Machine-learning estimates (not first-principles results):

At the ML-HSE06 with spin–orbit coupling level, Al0.75Ga0.25N/In0.125Al0.5Ga0.375N on In0.3125Al0.25Ga0.4375N(10−10) (remark: this method failed a lab check) shows a hole barrier from Al0.75Ga0.25N into In0.125Al0.5Ga0.375N of -0.12 eV.